At the ML-r²SCAN level, orthorhombic ZrRhZn (Pnma) shows a Debye temperature of 268 K. At the ML-r2SCAN+rVV10 level, monoclinic CuCrTe$_4$ (P2/m) shows a log moment slope with log volume of 0.39.